Rough figures, taken from calculations and perturbed at random

At the approximate r²SCAN level, interstitial N diffusion in rhombohedral YOF (3- charge state) (remark: In r2SCAN a form with the displaced host atom further from the guest, or the host further rearranged, lies up to 0.5 eV below the lowest compact form; In r2SCAN the search met a form with two or more host atoms on other elements' sites, 1.3 eV under the path's top) shows a (0 0 1) in-plane migration barrier of 1.97 eV.
At the approximate r²SCAN level, interstitial Ti diffusion in rhombohedral LaAlO₃ (2+ charge state) (remark: At the highest saddle the closed shell isn't the lowest electronic state; If the spin changes on the way, to 2 unpaired electrons, the barrier in r2SCAN could be as low as 0.64 eV; If the spin changes on the way, to 2 unpaired electrons, the barrier in HSE06 could be as low as 0.59 eV) shows an E_m along [1 2 1̄] of 1.1 eV.
According to approximate HSE, O vacancy in alpha-quartz GeO2 in P3121 has a charge-state transition level (0/2+) referenced to the VBM of 2.53 eV.
According to approximate HSE, a Ca_Al-Hf_Al pair in α-Al₂O₃ in R3̄c has a charge-state transition level (−/0) referenced to the VBM of 6.89 eV.
At the approximate HSE level, a B_Ge-Sb_Ge pair in diamond-cubic Ge shows a binding energy (isolated defects minus complex) for neutral pair from neutral constituents of 1.55 eV.
According to approximate r²SCAN, interstitial Mo diffusion in zircon-type ZrSiO₄ (6+ charge state) has an E_m along [0 0 1] of 1.71 eV.
According to approximate HSE, Zr on Ga's site next to a vacancy of O in β-Ga2O3 in C2/m has a charge-state transition level (0/+) referenced to the VBM of 4.15 eV.
At the approximate r²SCAN level, Au-vacancy-assisted migration of Au-site Nb in fcc Au shows a 3D migration barrier of 1.24 eV.
According to approximate HSE, a La_Hf-Zr_Hf pair in ferroelectric orthorhombic HfO₂ (remark: the host may rearrange around La_Hf–Zr_Hf(+1); the host may rearrange around La_Hf–Zr_Hf(+2)) has a charge-state transition level (+/2+) under the CBM of 5.87 eV.
At the approximate HSE level, a S_C-V_C pair in 4H-SiC shows a charge-state transition level (+/2+) referenced to the VBM of 1.76 eV.
According to approximate HSE, interstitial Co diffusion in bulk 2H-MoS₂ (1+ charge state, unpaired electrons: 2) has a (0 0 1) in-plane migration barrier of 0.37 eV.
According to approximate HSE, a Be_Ga-Li_Ga pair in wurtzite GaN (remark: the host may rearrange around Be_Ga–Li_Ga(+1); the host may rearrange around Be_Ga–Li_Ga(0)) has a charge-state transition level (0/+) referenced to the VBM of 0.66 eV.
At the approximate HSE level, Cl on Se's site next to a vacancy of Se in 2H-WSe2 in P63/mmc shows a charge-state transition level (0/+) referenced to the VBM of 0.58 eV.
According to approximate HSE, a Ge_La-N_O pair in A-type La₂O₃ (remark: some electrons of Ge_La–N_O(-4) may be the host's own) has a binding energy (isolated defects minus complex) for E_F at the CBM of 0.34 eV.
According to approximate HSE, a N_O-Ti_Hf pair in ordered Hf₀.₅Zr₀.₅O₂ in Pc (ordered alloy structure) has a charge-state transition level (3−/2−) referenced to the VBM of 4.9 eV.
According to approximate r²SCAN, interstitial C diffusion in zircon-type HfSiO₄ (2- charge state) has an E_m along [1 0 0] of 1.57 eV.
At the approximate HSE level, interstitial W diffusion in zinc-blende BAs (neutral charge state) (remark: In r2SCAN the search met a form with two or more host atoms on other elements' sites, 2.8 eV under the path's top) shows a 3D migration barrier of 3.68 eV.
At the approximate HSE level, a Ge_C-Cᵢ pair in diamond (C) (remark: Ge_C–C_i(-2) may not be converged) shows a charge-state transition level (2−/−) referenced to the VBM of 5.03 eV.
At the approximate HSE level, an Al_Zr-Ga_Zr pair in baddeleyite (ZrO₂) (remark: the host may rearrange around Al_Zr–Ga_Zr(+2); the host may rearrange around Al_Zr–Ga_Zr(+1)) shows a charge-state transition level (+/2+) referenced to the VBM of 0.38 eV.
At the approximate HSE level, a Cl_O-Cu_Zn pair in zincite (ZnO) shows a binding energy (isolated defects minus complex) for Cl_O• + Cu_Zn× + e⁻ → (Cl_O–Cu_Zn)× of 0.57 eV.
According to approximate HSE, a B_Si-Oᵢ pair in zinc-blende Si₀.₅Ge₀.₅ (ordered alloy structure) (remark: at or just beyond a band edge in HSE06) has a charge-state transition level (−/+) referenced to the VBM of -0.54 eV.
According to approximate r²SCAN, interstitial Ru diffusion in zinc-blende InP (1+ charge state, unpaired electrons: 3) (remark: The search reached its limit of time before it had tried every likely hop, so a lower path is likelier than usual) has a 3D migration barrier of 0.53 eV.
At the approximate r²SCAN level, interstitial W diffusion in zinc-blende GaAs (neutral charge state) (remark: At the highest saddle the closed shell isn't the lowest electronic state; If the spin changes on the way, to 2 unpaired electrons, the barrier in r2SCAN in the smaller cell could be as low as 1.54 eV) shows a 3D migration barrier of 2.04 eV.
According to approximate HSE, a Mg_Si-Hᵢ pair in quartz (SiO₂) in P3₂21 (remark: the host may rearrange around Mg_Si(0)) has a binding energy (isolated defects minus complex) for neutral pair from neutral constituents of 6.05 eV.